| compound | theory | remark | work of separation [J/m^2] |
|---|---|---|---|
| Cu₃Se₂O₆I₂ in bilayer form | ML-r²SCAN+rVV10 | this method failed a lab check | 0.258 |
| bilayer MgIn2Se4 | ML-r²SCAN+rVV10 | this method failed a lab check | 0.256 |
| CuS₂Cl in bilayer form | ML-r²SCAN+rVV10 | this method failed a lab check | 0.273 |
| SrBi₂O₄ in bilayer form | ML-r²SCAN+rVV10 | this method failed a lab check | 0.353 |
| VFeSe₃ in bilayer form | ML-r²SCAN+rVV10 | this method failed a lab check | 0.328 |
| NbTe₂Cl₂ in bilayer form | ML-r²SCAN+rVV10 | this method failed a lab check | 0.247 |
| CaPS₃ in bilayer form | ML-r²SCAN+rVV10 | this method failed a lab check | 0.203 |
| HfI₃ in bilayer form | ML-r²SCAN+rVV10 | this method failed a lab check | 0.223 |